crystal; symmetry; functional; bulk modulus [GPa]
Ca3La3Pd4; Amm2; ML-r²SCAN+rVV10; 52